Estimates, from a fitted model

For each compound: ML-estimated minimum direct gap [electron volts]; ML-estimated Debye temperature [kelvin]; ML-estimated formation enthalpy [eV per atom]
K<sub>3</sub>Sr<sub>2</sub>Hf<sub>2</sub>BP<sub>6</sub>: 1.45 239 -0.92
Pr<sub>0.9</sub>La<sub>0.1</sub>N: 1.09 376 -1.60
YCrO<sub>2</sub>: 1.38 449 -2.80
Tl<sub>5</sub>S<sub>3</sub>: 1.03 103 -0.33
CuHgS<sub>2</sub>: 0.78 205 -0.23
Hg0.7I0.3Cl: 3.69 106 -0.66
AgInTe<sub>3</sub>Zn (Cm): 1.22 174 -0.39
Ge<sub>0.44</sub>Sn<sub>0.56</sub>Te: 0.67 168 -0.25
Na<sub>0.08</sub>Cs<sub>0.92</sub>Cl: 7.36 163 -2.28
AgHoCoS<sub>3</sub> (Cmcm): 1.52 248 -1.16
Ge0.23Pb0.77S: 1.65 181 -0.47
Al<sub>4</sub>GeC<sub>4</sub>: 2.87 722 -0.15
Sc<sub>0.1</sub>Ce<sub>0.9</sub>N: 0.81 403 -1.79
Mg<sub>6</sub>Ge<sub>10</sub>Pb: 0.81 261 -0.14
Sr<sub>2</sub>MgH<sub>3</sub>: 2.85 348 -0.40
AgBiPtS<sub>3</sub>: 1.14 177 -0.34